Estimates only: a machine-learned model predicted what each named method would give, and no value below is a calculation or measurement. Some random noise has been added.

Estimated HSE06 binding energy of the complex (positive if bound) for neutral defects for a nitrogen dopant on a germanium site neighboring boron in an interstitial position in zinc-blende SiGe (ordered alloy phase): 3.64 eV.
Q: What is the estimated HSE06 attachment energy (one extra neutral interstitial joining a neutral cluster, positive if bound) for the vacancy-dopant cluster Sb3V in Si-I after capturing Mn at an interstitial site? A: about 1.9 eV.
Estimated r²SCAN | the As-on-Si substitution at the buried interface of Cr (bcc)-covered Si(111) (remark: an idealized interface) | bulk-to-interface segregation energy | -0.70 eV
Result for an interstitial F atom at the Si(110) face beneath a layer of IrSi (MnP type) (remark: an idealized interface), estimated r²SCAN level, minimum segregation energy (interface minus semiconductor interior, at the most favourable site): -1.44 eV.
We consider B-terminated aluminium diboride-structured VB2(0001) covered first with 9.3e14 Mg atoms per square centimetre and then with Ru(0001) (remark: this method has passed no lab check, and failed one on pairs that react), for which the estimated r2SCAN+rVV10 film-substrate work of separation (including relaxation, with the impurity remaining on the surface where it is more stable) is 3.30 J/m^2.
The estimated r²SCAN data give the segregation energy (final minus initial energy as the dopant leaves the semiconductor interior for the best interface site) for Pd at an interstitial site placed at the a-Ta0.8B0.2O2.3-on-Si3Ge(001) interface (remark: an idealized interface; a learned potential made the glass) as about -0.2 eV.
Modelling the Li(110)/Nb-terminated aluminium diboride-structured NbB2(0001) interface after the addition of 3.6e14 atoms/cm² of S (remark: not checked against measurements) with estimated r²SCAN, one finds that the relaxed separation work (lower of the values for leaving the impurity on the film or on the substrate) is 1.9 J/m^2.
